| crystal | symmetry | functional | remark | ω_max(Γ) [cm⁻¹] |
|---|---|---|---|---|
| ErRu2Si2 | I4/mmm | ML-DFT (r2SCAN) | without LO-TO splitting | 426 |
| NaIn5Se4S4 | P-42m | ML-r2SCAN+rVV10 | without LO-TO splitting | 333 |
| Rb8Pa3AsI28 | P-43m | ML-DFT (r2SCAN) | without LO-TO splitting | 182 |
| KHg4In5S12 | P-1 | ML-DFT (r2SCAN) | without LO-TO splitting | 339 |
| CsGa5Sb3As2P | Pmmn | ML-r2SCAN+rVV10 | without LO-TO splitting | 323 |
| Cu2O(SeO3) | Cc | ML-r2SCAN+U | without LO-TO splitting | 817 |
| LiPd2(NbO4)2 | Fddd | ML-DFT (r2SCAN) | without LO-TO splitting | 793 |
| CdIn2Ge6Bi6Se19 | P-3m1 | ML-r2SCAN+rVV10 | without LO-TO splitting | 216 |